Estimated by a model fitted to DFT

Within surrogate r2SCAN+rVV10, a cubic ScPt(110)/zircon-type HfSiO4(101) stack (remark: this method failed a lab check: work of separation) is found to have a work of separation of 2.24 J m-2. a cubic ScPd3(111)/fcc Pd(100) stack was studied in surrogate r2SCAN+rVV10, where its work of separation equals 3.61 J m-2. Within surrogate r2SCAN+rVV10, I-42d AgInS2(110) on Fd-3m Ge(111) is found to have a work of separation of 1.17 J m-2. RuB2(210) with a Rh(001) overlayer was studied in surrogate r2SCAN+rVV10 (remark: this method has passed no lab check, and failed one on pairs that react), where its work of separation equals 4.45 J m-2. La-terminated La2SiO5(010) with a CuAu(101) overlayer was studied in surrogate r2SCAN+rVV10 (remark: this method failed a lab check: a work of adhesion's change between two substrates), where its work of separation equals 0.94 J m-2. a fcc Ni(111)/zinc-blende AlSb(111)A stack was studied in surrogate r2SCAN+rVV10 (remark: this method failed a lab check: work of separation), where its work of separation equals 2.52 J m-2. a trigonal IrGe4(10-10)/hexagonal Mg(10-10) stack was studied in surrogate r2SCAN+rVV10, where its work of separation equals 1.72 J m-2. a MoSi2-type TaNi2(110)/cubic Nb3Sn(111) stack was studied in surrogate r2SCAN+rVV10, where its work of separation equals 4.45 J m-2. a rhombohedral BaGeF6(01-12)/tetragonal RbAlF4(111) stack was studied in surrogate r2SCAN+rVV10, where its work of separation equals 0.6 J m-2. Within surrogate r2SCAN+rVV10, a hexagonal BeO(11-20)/trigonal BaMg2Sb2(10-11) stack is found to have a work of separation of 0.37 J m-2. Within surrogate r2SCAN+rVV10, a cubic LaSe(100)/bcc Ra(110) stack is found to have a work of separation of 0.73 J m-2. Within surrogate r2SCAN+rVV10, SrVO3(110) with a Fe(110) overlayer (remark: this method has passed no lab check, and failed one on pairs that react) is found to have a work of separation of 1.81 J m-2. Within surrogate r2SCAN+rVV10, a MoSi2-type TaNi2(001)/α-Pa(110) stack is found to have a work of separation of 4.32 J m-2. Pm-3m ZrRu(111) on R-3m MoB2(10-14) was studied in surrogate r2SCAN+rVV10, where its work of separation equals 4.05 J m-2. P63/mmc Ti3Al(0001) on P-6m2 WC(11-20) was studied in surrogate r2SCAN+rVV10, where its work of separation equals 5.79 J m-2. a tetragonal Mo2B(211)/monoclinic Pd5B2(100) stack was studied in surrogate r2SCAN+rVV10, where its work of separation equals 3.63 J m-2.